At the ML-r²SCAN+rVV10 level, the (01-18) surface of SbTe6P3 (R-3m) shows an ionization potential of 4.9 eV.
At the ML-r²SCAN+U+rVV10 level, a CrBr2F(001) slab (No. 71) shows an ionization potential of 6.9 eV.
According to ML-r²SCAN, a NdMgAsO(102) slab (No. 129) (remark: 4f levels left out) has an ionization potential of 3.9 eV.
At the ML-r²SCAN+rVV10 level, a Sr2RuN4(001) slab (No. 62) shows an ionization potential of 3.5 eV.
At the ML-r²SCAN+rVV10 level, a Tl2InGaTe4(111) slab (No. 132) shows an ionization potential of 5.0 eV.
At the ML-r²SCAN+rVV10 level, a Rb2PbBr6(331) slab (No. 225) shows an ionization potential of 6.9 eV.
At the ML-r²SCAN+rVV10 level, the (010) surface of Ba2Sr2Ca7MnP8 (Pna21) shows an ionization potential of 3.1 eV.
At the ML-r²SCAN level, the (110) surface of NaBa2InO4 (Imm2) shows an ionization potential of 3.7 eV.
According to ML-r²SCAN, the (0001) surface of BaSr2(AsO4)2 (R-3m) has an ionization potential of 4.9 eV.
At the ML-r²SCAN+rVV10 level, a Sr3AlAs3(010) slab (No. 64) shows an ionization potential of 3.2 eV.
At the ML-r²SCAN+rVV10 level, a MgAs2P2(001) slab (No. 92) shows an ionization potential of 5.0 eV.
At the ML-r²SCAN+rVV10 level, the (010) surface of CaAgScSe3 (Cmcm) shows an ionization potential of 3.9 eV.
At the ML-r²SCAN level, an AlInO3(130) slab (No. 36) shows an ionization potential of 6.4 eV.
According to ML-r²SCAN, an YLu3Te6(010) slab (No. 12) has an ionization potential of 5.3 eV.
At the ML-r²SCAN level, the (001) surface of Li5Al10Nb3V2N20 (P21) shows an ionization potential of 4.9 eV.
According to ML-r²SCAN+rVV10, the (010) surface of CsTmZnTe3 (Cmcm) (remark: 4f levels left out) has an ionization potential of 2.7 eV.
At the ML-r²SCAN level, a HoEr2O3F3(01-18) slab (No. 166) (remark: 4f levels left out) shows an ionization potential of 6.4 eV.
At the ML-r²SCAN level, a Sr2Si(001) slab (No. 62) shows an ionization potential of 2.4 eV.
At the ML-r²SCAN level, a Pb4Sn2SbAsO13(001) slab (No. 5) shows an ionization potential of 6.3 eV.
According to ML-r²SCAN+rVV10, the (0001) surface of BiI3 (R-3) has an ionization potential of 6.7 eV.
According to ML-r²SCAN, the (100) surface of BeAl2C2 (I-4) has an ionization potential of 4.3 eV.
According to ML-r²SCAN+U, the (11-2) surface of MoO2 (P21/c) has an ionization potential of 5.4 eV.
At the ML-r²SCAN level, a Ta2Ru2SnTe(110) slab (No. 122) shows an ionization potential of 4.2 eV.
At the ML-r²SCAN level, the (201) surface of InTaO4 (P-421m) shows an ionization potential of 7.3 eV.
According to ML-r²SCAN, the (010) surface of Li2InGaTe2S2 (Pc) has an ionization potential of 5.9 eV.
According to ML-r²SCAN+rVV10, a BiHfBr7(110) slab (No. 26) has an ionization potential of 7.3 eV.
According to ML-r²SCAN, a Tb2Ge2O7(311) slab (No. 227) (remark: 4f levels left out) has an ionization potential of 5.8 eV.
At the ML-r²SCAN+U+rVV10 level, an ErBiTe3(01-12) slab (No. 166) (remark: 4f levels left out) shows an ionization potential of 5.3 eV.
At the ML-r²SCAN+rVV10 level, a CdAlGeAs3(010) slab (No. 7) shows an ionization potential of 5.2 eV.
At the ML-r²SCAN level, a PbGe(AlO3)2(0001) slab (No. 148) shows an ionization potential of 5.3 eV.
According to ML-r²SCAN+U+rVV10, a MnMg2O4(20-1) slab (No. 5) has an ionization potential of 5.8 eV.
According to ML-r²SCAN, a BaAu2O4(211) slab (No. 88) has an ionization potential of 5.0 eV.